Rough figures, taken from calculations and perturbed at random

According to approximate HSE, Ge on Zr's site next to Y on Zr's site in monoclinic ZrO2 (P21/c) has a pairing energy ((Ge_Zr–Y_Zr)× from Ge_Zr• + Y_Zr′, energy released on pairing) of 0.84 eV.